These calculated values have been blurred a little, so none is exact.

What does approximate r2SCAN (Ansatz, relaxing) give for the segregation energy per defect of a Σ9(114) coincidence-site-lattice boundary in tungsten hosting nitrogen in interstitial cavity no. 1? about -2.71 eV.
This section concerns the Cu Σ11(113) grain boundary with C at interstitial sites 1 and 3 (3-fold supercell), whose segregation energy per defect in approximate DFT-r2SCAN is about -0.25 eV.
The approximate r2SCAN (Ansatz, on a learned potential's structure, mesh ang: 24) number for the segregation energy per defect of a Σ3(112) boundary in tungsten (3-fold cell) with F segregated to interstitial site 1, Si to interstitial site 3 and S to the tight substitutional site is -0.3 eV.
The entry for the Rh Σ13(320) GB with interstitial S (site 1), substitutional Si (expanded site) and substitutional P (compressed site) records the approximate r2SCAN (Ansatz, on a learned potential's structure, mesh ang: 32) segregation energy per defect as about -1.23 eV.
For a Σ11(113) grain boundary in Rh with C for its tight atom, the approximate r2SCAN (Ansatz, on a learned potential's structure, mesh ang: 32) segregation energy per defect is about 0.2 eV.
With approximate DFT-r2SCAN, the segregation energy per defect for the Ru (314̄0) GB + 2 O (interstitial, sites 1 and 2) is about -1.82 eV.
The approximate DFT-r2SCAN number for the segregation energy per defect of the C-doped Mo Σ5(210) GB (interstitial site 3) is about -2.36 eV.
Note that the approximate LDA (VASP, on a learned potential's structure, mesh ang: 32) segregation energy per defect for the ruthenium (101̄1) grain boundary containing interstitial carbon (site 2) and interstitial nitrogen (site 3) is about -1.0 eV.
What does approximate DFT-r2SCAN give for the segregation energy per defect of a Σ11(332) GB in W with interstitial O (site 3) and substitutional H (open site)? about -1.5 eV.
If approximate r2SCAN (Ansatz, on a learned potential's structure, mesh ang: 32) is used for the S-doped Cu Σ5(210) GB (tight-site substitution), the resulting segregation energy per defect is about -1.1 eV.
